Rough figures, taken from calculations and perturbed at random

## theta-Al2O3 (C2/m), Mg on the Al site
approximate HSE06 results
+1/0 level, VBM-referenced: 0.13 eV

## wurtzite GaN (P63mc), nearest-neighbor pair of a missing gallium atom and calcium in place of one gallium atom
approximate HSE06 results
remark: the host may rearrange around Ca_Ga–v_Ga(-1); Ca_Ga–v_Ga can rearrange into a lower defect
location of ε(-1/-3) above the valence band edge: 2.66 eV

## 4H-SiC (P63mc), C in place of one Si atom paired with substitutional Mg on the Si sublattice
approximate HSE06 results
binding energy (positive if they attract) (Fermi level at the conduction band's bottom): -0.05 eV

## wurtzite AlN (P63mc), nearest-neighbor pair of silicon replacing an aluminum atom and a Si_Al substitution
approximate HSE06 results
defect-pair binding energy for Si_Al(+1) + Si_Al(+1) → Si_Al–Si_Al(+2): -0.93 eV

## monoclinic HfO2, interstitial O in the first coordination shell of a single W atom replacing Hf
approximate HSE06 results
charge-conserving binding energy for W_Hf(+1) + O_i(-2) → W_Hf–O_i(-1): 0.62 eV

## monoclinic Ga2O3, Fe on Ga's site next to interstitial Li
approximate HSE06 results
complex binding energy for total charge 0: 1.05 eV